ML estimates for real and hypothetical materials

## a-In0.9Ba0.1O1.5–4H-SiC interface
ML-r2SCAN with hybrid band edges results
remark: a learned potential made the glass; this method failed a lab check
electron barrier: -1.8 eV

## a-Hf0.9Zn0.1O1.63N0.18–4H-SiC interface
ML-r2SCAN with hybrid band edges results
remark: a learned potential made the glass; this method failed a lab check
electron barrier: 0.6 eV

## a-In0.6Si0.4S1.46N0.16–4H-SiC interface
ML-r2SCAN with hybrid band edges results
remark: a learned potential made the glass; this method failed a lab check
electron barrier: 0.1 eV

## a-Al0.9Er0.1O1.5–GaN interface
ML-r2SCAN with hybrid band edges results
remark: a learned potential made the glass; this method failed a lab check; 4f levels left out
electron barrier: 2.5 eV

## amorphous Y0.5Hf0.5O1.07N0.46 on Si
ML-r2SCAN with hybrid band edges results
remark: a learned potential made the glass; this method failed a lab check
electron barrier: 1.2 eV

## a-LaO1.09Se0.27–GaN interface
ML-r2SCAN with hybrid band edges results
remark: a learned potential made the glass; this method failed a lab check
electron barrier: 1.3 eV

## a-Ho0.6Sc0.4O1.5–4H-SiC interface
ML-r2SCAN with hybrid band edges results
remark: a learned potential made the glass; this method failed a lab check; 4f levels left out
electron barrier: 0.2 eV

## a-Ho0.5Sc0.5O0.91N0.39–4H-SiC interface
ML-r2SCAN with hybrid band edges results
remark: a learned potential made the glass; this method failed a lab check; 4f levels left out
electron barrier: -0.1 eV

## amorphous Ge0.9Sr0.1O2.35 on monolayer MoS2
ML-r2SCAN with hybrid band edges results
remark: a learned potential made the glass; this method failed a lab check
electron barrier: 0.8 eV

## a-Ta0.6Ti0.4O2.3–InGaAs2 interface
ML-r2SCAN with hybrid band edges results
remark: a learned potential made the glass; this method failed a lab check
electron barrier: 1.8 eV

## a-Si2O3–MoS2 monolayer interface
ML-r2SCAN with hybrid band edges results
remark: a learned potential made the glass; this method failed a lab check
electron barrier: 3.3 eV

## a-Sc0.7Mg0.3O0.82N0.35–4H-SiC interface
ML-r2SCAN with hybrid band edges results
remark: a learned potential made the glass; this method failed a lab check
electron barrier: 0.1 eV

## amorphous B0.7Si0.3O1.65 on GaN
ML-r2SCAN with hybrid band edges results
remark: a learned potential made the glass; this method failed a lab check
electron barrier: 4.6 eV

## amorphous Ti0.7Nd0.3O1.85 on GaN
ML-r2SCAN with hybrid band edges results
remark: a learned potential made the glass; this method failed a lab check; 4f levels left out
electron barrier: 0.9 eV

## a-Ti0.7Tb0.3S1.85–WSe2 monolayer interface
ML-r2SCAN with hybrid band edges results
remark: a learned potential made the glass; this method failed a lab check; 4f levels left out
electron barrier: 0.1 eV

## amorphous B0.7Y0.3O1.5 on GaN
ML-r2SCAN with hybrid band edges results
remark: a learned potential made the glass; this method failed a lab check
electron barrier: 3.4 eV

## amorphous Sr0.5Ti0.5O0.91N0.39 on 4H-SiC
ML-r2SCAN with hybrid band edges results
remark: a learned potential made the glass; this method failed a lab check
electron barrier: 0.0 eV

## amorphous B2Hf2O7 on Ga2AsSb
ML-r2SCAN with hybrid band edges results
remark: a learned potential made the glass; this method failed a lab check
electron barrier: 3.1 eV

## a-Al0.9B0.1N–Ga2AsSb interface
ML-r2SCAN with hybrid band edges results
remark: a learned potential made the glass; this method failed a lab check
electron barrier: 1.7 eV

## amorphous B0.7Ti0.3O1.2N0.3 on GaN
ML-r2SCAN with hybrid band edges results
remark: a learned potential made the glass; this method failed a lab check
electron barrier: 1.8 eV

## a-NbO1.52N0.65–GaN interface
ML-r2SCAN with hybrid band edges results
remark: a learned potential made the glass; this method failed a lab check
electron barrier: 0.2 eV

## a-Ga2O3–Si3Ge interface
ML-r2SCAN with hybrid band edges results
remark: a learned potential made the glass; this method failed a lab check
electron barrier: -0.4 eV

## a-La0.6Si0.4O1.7–MoS2 monolayer interface
ML-r2SCAN with hybrid band edges results
remark: a learned potential made the glass; this method failed a lab check
electron barrier: 3.6 eV

## a-Ta0.6Y0.4O2.1–SiGe3 interface
ML-r2SCAN with hybrid band edges results
remark: a learned potential made the glass; this method failed a lab check
electron barrier: 1.7 eV

## a-CaO–4H-SiC interface
ML-r2SCAN with hybrid band edges results
remark: a learned potential made the glass; this method failed a lab check
electron barrier: -0.6 eV

## a-Ca0.7Si0.3O1.3–GaN interface
ML-r2SCAN with hybrid band edges results
remark: a learned potential made the glass; this method failed a lab check
electron barrier: 2.1 eV

## a-Y0.6Nb0.4O1.9–GaSb interface
ML-r2SCAN with hybrid band edges results
remark: a learned potential made the glass; this method failed a lab check
electron barrier: 1.5 eV

## a-Tb0.8Si0.2O1.6–4H-SiC interface
ML-r2SCAN with hybrid band edges results
remark: a learned potential made the glass; this method failed a lab check; 4f levels left out
electron barrier: 0.7 eV

## a-Ge0.7Y0.3O1.85–GaN interface
ML-r2SCAN with hybrid band edges results
remark: a learned potential made the glass; this method failed a lab check
electron barrier: 1.2 eV

## a-La0.9Tm0.1Se1.5–4H-SiC interface
ML-r2SCAN with hybrid band edges results
remark: a learned potential made the glass; this method failed a lab check; 4f levels left out
electron barrier: 0.0 eV

## a-Ge0.9Zn0.1Te1.38N0.35–GaN interface
ML-r2SCAN with hybrid band edges results
remark: a learned potential made the glass; this method failed a lab check
electron barrier: 0.6 eV

## amorphous Fe0.9Zn0.1O1.45 on GaN
ML-r2SCAN with hybrid band edges results
remark: a learned potential made the glass; this method failed a lab check
electron barrier: 0.9 eV